Estimates, from a fitted model

Columns: ML-estimated volume per atom [Å³]; ML-estimated melting point [K]
Sr6Zr17N6: 20.9 1800
Ba2GdC2O6Br3: 19.19 1200
RbMnAs3HO10: 14.02 1000
W2P2H2CO14: 12.64 850
AlH4O4Cl3N2: 14.09 410
Cr3AsO (I4/mcm): 12.47 1600
In2Ni4S13Bi4: 20.6 1100
Cs2KFeCl6 (Fm-3m): 29.7 830
GdGe3O5N9H2: 13.97 840
SrScSi: 25.9 1700
Ba5B2N6 (C2/m): 20.2 1300
Ba6NdH4F2O7: 17.18 1400
Ga4Hg3.3Cd7.7As4Br16: 29.9 770
K2V2PdSe7: 26.7 910
K4H6C6I5NO2: 21.2 590
Ce3GaCl3: 28.4 1300
Pr2In12As7 (P-6): 24.7 930
Ba2CaSc2O6: 15.44 2100
KBa3RuO6: 16.97 1700
K2Cu2GeS4: 22.1 1100
K2SmO3: 18.40 1600
Ba3Pr2Zn3O9: 15.18 1700
LiCs2VF6: 16.44 1000
YSn2Ge2: 23.1 1000